Estimates, from a fitted model

Panel (b): Li6FeF8 (Fm-3m, No. 225), room-temperature ML-estimated lattice constant a 0.643 nm.

Panel (b): Pm-3m LaTm3N, room-temperature ML-estimated lattice constant a 0.4215 nm.

Panel (b): RbCoNiF6 (P42/mnm, No. 136), room-temperature ML-estimated lattice constant a 0.2612 nm.